Machine-learning estimates, not calculations

Within ML-estimated r2SCAN, N in interstitial configuration in the +3 charge state in HfO2 (monoclinic) is found to have a long-range migration barrier of 1.87 eV.